amorphous (ZrO2)0.765(La2O3)0.136(Nb2O5)0.099 was studied in ML-r²SCAN with HSE06's shift (remark: a learned potential made the glass; this method failed a lab check), where its estimated Tauc gap equals 4.6 eV.
Within ML-r²SCANh, Zn4OS3 in P-43m is found to have a static permittivity of 9.
CdGa4Sb2P2S in P-1 was studied in ML-DFT-r2SCAN, where its shear modulus equals 37 GPa.
LaCoRhSn2 in P4/nmm was studied in ML-DFT-r2SCAN, where its plasma frequency equals 2.6 eV.
the Ca3Fe2Si3 (10-10) surface in P6_3/mcm was studied in ML-DFT-r2SCAN, where its surface energy equals 0.9 J/m².
MgZn8Cd7Te8Se7S in Pnma (at 300 K) was studied in ML-r²SCAN+rVV10, where its isotopically pure lattice thermal conductivity equals 2.6 W/(m K).
a MgSeTe (25% Te)/CdTe heterostructure, (001) orientation, at the in-plane lattice constant of Zn0.125Cd0.875Se was studied in ML-HSE06 + spin-orbit coupling (remark: this method failed a lab check), where its electron barrier from the first layer into the second equals -0.5 eV.
Within ML-DFT-r2SCAN, a dilute Mn solute in La in P63/mmc is found to have a heat of solution from its element of 0.6 eV.
Within ML-DFT-r2SCAN, ordered Nb1.5Ta0.5O5 in P2_1/m is found to have a shear modulus of 62 GPa.
Within ML-DFT-HSE06, N_S in ordered GeSe0.5S0.5 in P2_1/m (remark: further charges may be stable) is found to have a transition level above valence band (+1/0) of 0.1 eV.
Ta_Ca in CaSiO3 in P-1 was studied in ML-DD-RSH-CAM (remark: further charges may be stable), where its transition level above valence band (0/-1) equals 7.8 eV.
Within ML-RPBE, the GdIrSi (2 0 1) surface in Pnma is found to have an adsorption energy of C by RPBE of 2.2 eV.